According to ML-PBEsol+U, Hf2CaSr7O12 (R32) (remark: without LO-TO splitting) has a highest phonon wavenumber at q = 0 (without LO–TO splitting) of 620 1/cm. At the ML-r2SCAN+U level, NiVCa2C4O12 (C2/m) (remark: without LO-TO splitting) shows a highest phonon wavenumber at q = 0 (without LO–TO splitting) of 1495 1/cm. At the ML-r2SCAN level, NaTlSeO4 (F-43m) (remark: without LO-TO splitting) shows a highest phonon wavenumber at q = 0 (without LO–TO splitting) of 868 1/cm. At the ML-PBE0 level, Hf3Y4O12 (P-1) (remark: without LO-TO splitting) shows a highest phonon wavenumber at q = 0 (without LO–TO splitting) of 729 1/cm. According to ML-HSE06, WSn4O10 (R-3m) (remark: without LO-TO splitting) has a highest phonon wavenumber at q = 0 (without LO–TO splitting) of 791 1/cm. At the ML-r2SCAN level, ordered Ba0.5Sr1.5Sn (Pmc21) (remark: without LO-TO splitting) shows a highest phonon wavenumber at q = 0 (without LO–TO splitting) of 139 1/cm. At the ML-r2SCAN level, magnesium metastannate (MgSnO3) (R32) (remark: without LO-TO splitting) shows a highest phonon wavenumber at q = 0 (without LO–TO splitting) of 671 1/cm. According to ML-r2SCAN+rVV10, SnCaBa2Te4 (P2/m) (remark: without LO-TO splitting) has a highest phonon wavenumber at q = 0 (without LO–TO splitting) of 162 1/cm. At the ML-r2SCAN level, Ba2H3Cl (Fm-3m) (remark: without LO-TO splitting) shows a highest phonon wavenumber at q = 0 (without LO–TO splitting) of 881 1/cm. According to ML-r2SCAN, CaMg3In2 (C2/m) (remark: without LO-TO splitting) has a highest phonon wavenumber at q = 0 (without LO–TO splitting) of 251 1/cm. According to ML-r2SCAN+rVV10, Mg2SeO (P3m1) (remark: without LO-TO splitting) has a highest phonon wavenumber at q = 0 (without LO–TO splitting) of 517 1/cm. According to ML-r2SCAN, MoSnZnCa4N6 (P21/m) (remark: without LO-TO splitting) has a highest phonon wavenumber at q = 0 (without LO–TO splitting) of 839 1/cm. According to ML-r2SCAN, Nb4V2CrSiAs3O26 (C2/c) (remark: without LO-TO splitting) has a highest phonon wavenumber at q = 0 (without LO–TO splitting) of 1009 1/cm. At the ML-HSE06 level, Fe4P8PtCl2O27 (Pc) (remark: without LO-TO splitting) shows a highest phonon wavenumber at q = 0 (without LO–TO splitting) of 1334 1/cm. According to ML-r2SCAN, LuY3O6 (Cmc21) (remark: without LO-TO splitting) has a highest phonon wavenumber at q = 0 (without LO–TO splitting) of 627 1/cm. At the ML-r2SCAN level, SmSO3Cl (Pnma) (remark: without LO-TO splitting) shows a highest phonon wavenumber at q = 0 (without LO–TO splitting) of 1118 1/cm. At the ML-r2SCAN level, Al2YGe2 (P-3m1) (remark: without LO-TO splitting) shows a highest phonon wavenumber at q = 0 (without LO–TO splitting) of 300 1/cm. According to ML-r2SCAN, Ba4N2S (Cmcm) (remark: without LO-TO splitting) has a highest phonon wavenumber at q = 0 (without LO–TO splitting) of 395 1/cm. According to ML-r2SCAN, Sc3AlC2 (P63/mmc) (remark: without LO-TO splitting) has a highest phonon wavenumber at q = 0 (without LO–TO splitting) of 567 1/cm. According to ML-r2SCAN, CrCoLa3S7 (P63) (remark: without LO-TO splitting) has a highest phonon wavenumber at q = 0 (without LO–TO splitting) of 372 1/cm. At the ML-r2SCAN level, Al4HfC4 (P3m1) (remark: without LO-TO splitting) shows a highest phonon wavenumber at q = 0 (without LO–TO splitting) of 852 1/cm. According to ML-r2SCAN+rVV10, BiRbTe2 (R-3m) (remark: without LO-TO splitting) has a highest phonon wavenumber at q = 0 (without LO–TO splitting) of 132 1/cm. According to ML-r2SCAN, TaLuRa2O6 (P21/c) (remark: without LO-TO splitting) has a highest phonon wavenumber at q = 0 (without LO–TO splitting) of 814 1/cm. According to ML-r2SCANh, SrRa3Si2O8 (P-3m1) (remark: without LO-TO splitting) has a highest phonon wavenumber at q = 0 (without LO–TO splitting) of 983 1/cm.